ML-r2SCAN+rVV10 gives orthorhombic perovskite-structured sodium tantalate (010) with a bismuth(0001) overlayer (remark: this method failed a lab check) a W_sep of 0.3 J/m². an ML model of a learned potential gives glassy Si-Mg-O-N (cation ratio Si:Mg = 86:14, N/(N+O) = 0.16) a density of 2.4 g/cm^3. ML-r2SCAN+rVV10 with HSE06 band edges predicts that scheelite-structured lead tungstate (101) with a rhodium(111) overlayer has a Schottky barrier height for electrons of 2.2 eV. ML-r2SCAN with hybrid band edges predicts that a-Sn0.8Si0.2O1.71N0.19 in contact with gallium nitride (remark: a learned potential made the glass; this method failed a lab check) has a CBO (Sn0.8Si0.2O1.71N0.19 relative to GaN) of -0.5 eV. ML-r2SCAN+rVV10 gives the (102) surface of Ba2TeO4 (Pnma) an ionization energy of 4.5 eV. ML-r²SCAN gives a (10-14)-oriented MoTi3C4 surface (No. 166) a work function of 4.0 eV. ML-r2SCAN+rVV10 with HSE06 band edges predicts that a tantalum substitutional on molybdenum (TaMo) in molybdenum(IV) oxide (No. 194) (remark: further charges may be stable) has a transition level ε(-/0) measured from the VBM of 0.4 eV. ML-HSE predicts that rubidium indium molybdate (No. 164) has a predicted bandgap energy of 5.7 eV. ML-r²SCAN gives a-Al2O3 covered by Ga3Ti, interfacial oxygen 4.5 nm⁻² (remark: a learned potential made the glass) an unrelaxed work of separation of 2.3 J/m². an ML model of a learned potential gives amorphous As22Sb9Se69 a density of 4.5 g/cm^3. ML-r2SCAN+rVV10 predicts that Sc3Na3Te2Se4 (No. 4) has an electron band mass of 0.9 m_0. ML-r2SCAN, quasi-harmonic to first order predicts that MgTi(CoO3)2 (R-3) has an average linear CTE at 300 K (r2SCAN) of 7 10⁻⁶/K.